Neural-network predictions for materials that may not exist

compound	symmetry	theory	remark	result
RhBi2/Ge(100) stack	-	ML-r2SCAN with HSE06 band edges	this method failed a lab check	n-type SBH 0.6 eV
Ta0.48Al0.35Ba0.17O1.9 glass	-	ML-r2SCAN with HSE06's shift	a learned potential made the glass; this method failed a lab check	estimated band gap energy by the Tauc method 5.0 eV
orthorhombic ZrGaMnF7	Cmcm	ML-r2SCAN+U	-	electron effective mass m* 4 m_e
tetragonal Sr8La4Si9Ni3	P42/mcm	ML-r²SCAN	-	free-carrier plasma frequency 1.4 eV
AgNbO3/LaAlxSc1−xO3 (x = 0.5) interface, pseudomorphic on BaTiO3(001)	-	an ML model of a dielectric-dependent hybrid with spin–orbit coupling	this method failed a lab check	E_v(first layer) - E_v(second layer) 0.9 eV
boron-nitrogen-hydrogen glass (63 at.% B, 10 at.% N and 27 at.% H, density 2.014 g/cm³)	-	ML-r2SCAN+rVV10	a learned potential made the glass	elastic modulus (E) 205 GPa
hexagonal InKS2	P63/mmc	ML-r2SCAN+D4	-	compression modulus 50 GPa
tetragonal Sn3GaY4Ba2	P-4m2	ML-r²SCAN	-	E_f -0.7 eV atom⁻¹